ML estimates for materials that may not exist:

Calculations on RhPb2 on 4H-SiC(000-1) with ML-r2SCAN with HSE06 band edges (remark: this method failed a lab check) yield an electron barrier of 1.38 eV.
With an ML model of the study of adsorption in HSE06+D4 (starting from r2SCAN's structures), we obtain for a (111)-oriented PdRh2Se4 surface (Fd-3m) an adsorption energy of F by HSE06+D4 of 0.02 eV.
Calculations on the a-Sc2Zr2O7/GaP interface with ML-r2SCAN with hybrid band edges (remark: a learned potential made the glass; this method failed a lab check) yield an electron barrier of 1.15 eV.
Calculations on a (100)-oriented zirconium(III) nitride surface (Fm-3m) with ML-RPBE yield an adsorption energy of CO by RPBE of -0.72 eV.